## BeGeAs2 (I-42d)
ML-r2SCAN meta-GGA results
electronic contribution to the dielectric constant: 11.2

## Au1 Pd1 Rh1 Zr1 (Pmmm, orthorhombic)
ML-r2SCAN meta-GGA results
estimated energy band gap: 0.00 eV

## ordered LiAgSn$_{0.5}$Ge$_{0.5}$Cl$_4$ (P-1, triclinic)
ML-r2SCAN+rVV10 results
effective mass of electrons: 0.96 m_0

## Ag2 H8 Sn1 (I422, tetragonal)
ML-r2SCAN meta-GGA results
effective mass of holes: 0.55 m_0

## Au4 Ge1 Zn3 (R3, rhombohedral)
ML-DFT (PBEsol) results
intrinsic resistivity at 300 K: 23.4 micro-ohm cm

## Bi$_2$TeO$_6$(010) on a calcium chromate (110) substrate
ML-r2SCAN+rVV10 with HSE06 band edges results
hole barrier from Bi$_2$TeO$_6$ into CaCrO$_4$: 1.05 eV

## Co3 Hg1 S4 (I-42m, tetragonal)
ML-HSEsol results
electronic contribution to the dielectric constant: 7.46

## F1 Hf3 Sc1 (Pmn2$_1$, orthorhombic)
ML-r2SCAN meta-GGA results
intraband plasma frequency: 2.24 eV

## interface of GaAs$_{1-x}$Sb$_x$ (x = 0.3125) with Si$_{1-x}$Ge$_x$ (x = 0.65625) (substrate: Si(001))
ML-HSE06 + spin-orbit coupling results
remark: this method failed a lab check
electron barrier from GaAs$_{0.6875}$Sb$_{0.3125}$ into Si$_{0.34375}$Ge$_{0.65625}$: -0.12 eV

## Mn2 Rh1 Ta4 (R-3m, rhombohedral), (11-26) surface plane
ML-r2SCAN meta-GGA results
WF: 3.96 eV

## amorphous W64Ge36 oxide
ML-r2SCAN+rVV10 results
remark: a learned potential made the glass
elastic modulus (E): 38.2 GPa

## Au1 La3 O9 Ti2 (P-3m1, trigonal)
ML-HSE06 hybrid DFT results
estimated energy band gap: 2.76 eV

## amorphous Hf$_{0.54}$Ti$_{0.25}$Si$_{0.21}$O$_2$
ML-r2SCAN+rVV10 results
remark: a learned potential made the glass
mass per unit volume: 6.57 g/cm3

## SnBr2 (Pnma), Sn migration by the vacancy mechanism, charge: 2, path: the easiest
ML-r2SCAN+rVV10 on a learned potential's paths results
migration barrier E$_m$: 0.89 eV

## Hf6 Mg3 O11 (P-3m1, trigonal), V$_\text{O}$ defect, in the growth limit that most favours this defect
ML-r2SCAN with HSE06 band edges results
remark: further charges may be stable
ΔH$_f$ (E$_F$ = E$_{VBM}$ + E$_g$/2): 1.18 eV

## As3 Cd1 Fe1 O14 V3 (Cc, monoclinic)
ML-r2SCAN+U and HSE06 results
total (electronic + ionic) dielectric constant: 13.0

## F7 Fe4 O1 (Cm, monoclinic)
ML-r2SCAN+U and HSE06 results
electronic contribution to the dielectric constant: 2.74

## amorphous Si63Sc37 oxynitride with 11% N
ML-r2SCAN meta-GGA results
remark: a learned potential made the glass
formation energy: -2.94 eV atom⁻¹

## YCu2 on AlGaAs2(001)
ML-r2SCAN meta-GGA results
specific interfacial energy: -0.75 J m-2

## Mg2 O4 Ta1 (C222$_1$, orthorhombic)
ML-r2SCAN meta-GGA results
effective mass of electrons: 3.4 m_0

## Co8 Ge5 La2 Ni7 (P-3m1, trigonal)
ML-DFT (PBEsol) results
intrinsic resistivity at 300 K: 52 micro-ohm cm

## In1 La2 Mg3 Pd1 Sr3 (P-3, trigonal)
ML-r2SCAN meta-GGA results
formation energy: -0.30 eV atom⁻¹

## La2 S2 Se1 (R3c, rhombohedral)
ML-r2SCAN meta-GGA results
total (electronic + ionic) dielectric constant: 20.2

## Mg30NiSbO32 (P4/mmm), at 300 K
ML-r2SCAN+U results
lattice thermal conductivity κ$_l$ in the absence of isotopic disorder: 19.5 W/m·K